Surrogate-model predictions for real and hypothetical materials (not simulated directly)

ML-r²SCAN run on cubic Cs4GeTe4(110) (P-43m) finished: ionization energy = 3.58 eV
ML-r²SCAN run on tetragonal N4SiZn4(001) (I-4) finished: ionization energy = 4.43 eV
ML-r²SCAN run on triclinic S8SiTe2(100) (P-1) finished: ionization energy = 5.85 eV
ML-r²SCAN+rVV10 run on Li2Ho3AgSe6 (P-6), (11-21) surface (remark: 4f levels left out) finished: ionization energy = 5.40 eV
ML-r²SCAN run on monoclinic Ag2Ca4O10(100) (P21/c) finished: ionization energy = 4.87 eV
ML-r²SCAN+rVV10 run on trigonal Bi2Ca2S5(0001) (P-3m1) finished: ionization energy = 6.77 eV
ML-r²SCAN+rVV10 run on hexagonal Ba2Ca6O11Sn3(10-11) (P63/mcm) finished: ionization energy = 3.59 eV
ML-r²SCAN run on monoclinic C3N6Y2(100) (C2/m) finished: ionization energy = 5.66 eV
ML-r²SCAN+rVV10 run on triclinic C5Ca5N10Si6Ti4(10-1) (P1) finished: ionization energy = 3.70 eV
ML-r²SCAN+rVV10 run on Li2SbO4 (P-62m), (10-10) surface finished: ionization energy = 6.55 eV
ML-r²SCAN+rVV10 run on Mg2NbN3 (Cmcm), (001) surface finished: ionization energy = 5.01 eV
ML-r²SCAN run on LaAuO (R-3m), (0001) surface finished: ionization energy = 4.55 eV
ML-r²SCAN run on MgSi2B12 (Imma), (101) surface finished: ionization energy = 4.72 eV
ML-r²SCAN run on tetragonal Ca4InSb(100) (P4/mmm) finished: ionization energy = 2.68 eV
ML-r²SCAN+rVV10 run on tetragonal Na2Te2Zn(110) (I-42d) finished: ionization energy = 4.79 eV
ML-r²SCAN run on KCsGa2S4 (C2/c), (001) surface finished: ionization energy = 5.00 eV